Estimates from a network trained on simulations for real and hypothetical materials:

At the ML-r2SCAN+rVV10 level, Bi<sub>4</sub>Sc<sub>5</sub>As (I4/mmm) shows a predicted band gap E<sub>g</sub> of 0.00 eV.